Estimates, from a fitted model

# ML-estimated highest phonon frequency [cm⁻¹]; ML-estimated volume per atom [Å³]; ML-estimated shear modulus [GPa]; ML-estimated Debye temperature [K]
Sr2V3O9, 957, 13.35, 41.0, 422
K2NiC2 (P-3m1, No. 164), 1821, 22.4, 15.4, 266
BaFeO2, 590, 16.12, 40.8, 337
Na3NbO8, 878, 12.59, 23.3, 384
Si0.74Sn0.26, 479, 23.1, 47.0, 408
CuMo2Ag2O8, 922, 13.61, 19.1, 252
RbAuSe5, 259, 29.3, 9.2, 141
K3Sr5Al3As3H13, 1347, 17.21, 27.5, 346